Machine-learning estimates, not calculations

MnPS₃(001) [C2/m] on a HgI₂(001) [P4₂/nmc] substrate | ML-estimated r2SCAN+rVV10 | work of separation W_sep: 0.19 J m⁻²
Rh₂P(110) [Fm-3m] on a Ni₃S₂(10-11) [R32] substrate | ML-estimated r2SCAN+rVV10 | work of separation W_sep: 1.88 J m⁻²
Ti₃Ge(110) [I-4] on a SiO₂(001) [P4₁2₁2] substrate | ML-estimated r2SCAN+rVV10 (remark: this method failed a lab check: work of separation) | work of separation W_sep: 2.7 J m⁻²
R-3m RbTbS2(10-14) on I4/mmm Sm2O2Te(103) | ML-estimated r2SCAN+rVV10 | work of separation W_sep: 0.87 J m⁻²
LaScO₃(001) [Pnma] on a CaSnO₃(10-14) [R-3] substrate | ML-estimated r2SCAN+rVV10 | work of separation W_sep: 2.2 J m⁻²
Ca(111) [Fm-3m] on a Fe₃Al(100) [Fm-3m] substrate | ML-estimated r2SCAN+rVV10 | work of separation W_sep: 2.04 J m⁻²
Pm-3m SrHg(110) on P213 PtAl(110) | ML-estimated r2SCAN+rVV10 | work of separation W_sep: 2.26 J m⁻²
Sr₂ZnN₂(001) [I4/mmm] on a MoO₃(100) [Pnma] substrate | ML-estimated r2SCAN+rVV10 | work of separation W_sep: 1.12 J m⁻²